Surrogate-model predictions

## film of hexagonal Pt2B (10-10) on tetragonal Y2BiO2 (001)
ML-r2SCAN+rVV10 results
separation work: 3.4 J/m²

## film of hexagonal Be (0001) on trigonal Ti3O (0001)
ML-r2SCAN+rVV10 results
separation work: 4.2 J/m²

## film of cubic Cu3NbS4 (110) on tetragonal CuGaSe2 (110)
ML-r2SCAN+rVV10 results
separation work: 0.7 J/m²

## film of rhombohedral HgIn (01-12) on monoclinic HfTe3 (001)
ML-r2SCAN+rVV10 results
separation work: 0.7 J/m²

## film of orthorhombic Cu3Ge (100) on cementite-type Cr3C (010)
ML-r2SCAN+rVV10 results
separation work: 4.4 J/m²

## P213 PtAl(111) on Fm-3m Yb(111)
ML-r2SCAN+rVV10 results
separation work: 3.7 J/m²

## film of rhombohedral ZnTiO3 (10-14) on rhombohedral B6As (10-11)
ML-r2SCAN+rVV10 results
separation work: 2.2 J/m²

## film of orthorhombic HfSi (001) on cubic YbHg (110)
ML-r2SCAN+rVV10 results
separation work: 2 J/m²